{"formula": "CdCs₂F₄", "sg": "I4/mmm", "case": "Cs self-interstitial, in the growth that favours it most", "xc": "ML-r2SCAN+rVV10 with HSE06 band edges", "remark": "further charges may be stable", "formation energy with Fermi level in mid gap [eV]": 0.83}
{"formula": "AlCu₂YSr₂O₇", "sg": "Ima2", "xc": "ML-r2SCAN+U", "mean electron effective mass [m_e]": 1.10}
{"formula": "ZrNbRu2", "sg": "P4/mmm", "case": "(113) surface", "xc": "ML-r²SCAN", "surface energy [J/m2]": 2.25}
{"formula": "Mo(110)–ML MoSi₂N₄ interface", "xc": "ML-r2SCAN+rVV10 with HSE06 band edges", "remark": "this method failed a lab check", "electron barrier [eV]": -0.05}
{"formula": "carbon (C)", "sg": "P6₃/mmc", "case": "silver dissolved at low concentration", "xc": "ML-r2SCAN+rVV10", "heat of solution from its element [eV]": 7.61}
{"formula": "Fm-3m CdF2(111) on P4/nmm ThOTe(001)", "xc": "ML-r2SCAN+rVV10", "remark": "this method failed a lab check", "work of separation [J/m²]": 0.42}
{"formula": "Sc₂Si₄O₁₁", "sg": "Cm", "xc": "ML-HSE", "predicted band gap [eV]": 6.45}
{"formula": "Rh₃Fe₁₅AlMg₄Ba", "sg": "Pmma", "xc": "ML-r²SCAN", "predicted band gap [eV]": 0.00}
{"formula": "amorphous La47Al32P21 oxide", "xc": "ML-r²SCAN", "remark": "a learned potential made the glass", "formation energy [eV/atom]": -3.38}
{"formula": "72.1MgO-18.6ZrO₂-9.3Bi₂O₃ glass (mol%)", "xc": "ML-r2SCAN+rVV10", "remark": "a learned potential made the glass", "density [g/cm³]": 4.98}
{"formula": "tetragonal CrO₂(100)/cubic SrSe(100) contact", "xc": "ML-r2SCAN+rVV10 with HSE06 band edges", "remark": "this method failed a lab check", "electron barrier [eV]": 2.72}
{"formula": "Si₀.₈₄Sc₀.₁₆O₁.₃₉₆N₀.₃₄₉ glass", "xc": "an ML model of a learned potential", "density [g/cm³]": 2.59}